formula; space group; case; functional; remark; result
Yb3Ge5 in contact with In2AsP(110); -; -; ML-r2SCAN; -; interface energy E_int 0.16 J m-2
a-Sn-Zn-Mg-O (cation ratio Sn:Zn:Mg = 44:32:24); -; -; ML-r²SCAN+rVV10; a learned potential made the glass; per-atom formation energy -1.94 eV atom⁻¹
Ca5BeSnN5; R-3; -; ML-r2SCAN; without LO-TO splitting; highest Γ-point phonon frequency 843 cm-1
amorphous Si38Al24B20Ti18 oxide; -; -; ML-r²SCAN+rVV10; a learned potential made the glass; density 2.54 g/cc
W2LaSrO8; I-4, tetragonal; -; ML-r²SCAN+U; -; CBM effective mass 4.7 m_0
ScTe4; P4/mcc, tetragonal; -; ML-r²SCAN+rVV10; -; estimated band gap 0.00 eV
rhombohedral BaTiF6(11-20) on top of tetragonal BaTiO3(110), lattice match 3; -; -; ML-r²SCAN+rVV10 with HSE06 band edges; -; valence band discontinuity ΔEv (positive if higher in BaTiF6) -3.66 eV
CoC2O4; C2/c, monoclinic; (100) slab; ML-r²SCAN+U; -; surface energy γ 0.29 J m-2